Machine-learning estimates, not calculations

ML-predicted r2SCAN+rVV10 run on Th (110)/InP (100) interface (remark: this method failed a lab check: work of separation) finished: W_sep = 3.08 J m⁻²
ML-predicted r2SCAN+rVV10 run on cubic TaN (100)/BaMg₂P₂ (0001) interface (remark: this method failed a lab check: work of separation) finished: W_sep = 1.17 J m⁻²